compound	theory	remark	effective work function [eV]
crystalline Pd3Ir/zirconia	ML-r2SCAN	a learned potential made the glass; this method failed a lab check	4.99
NbSr on amorphous HfSiO4 with 4.5 O/nm² between them	ML-r2SCAN	a learned potential made the glass; this method failed a lab check	3.64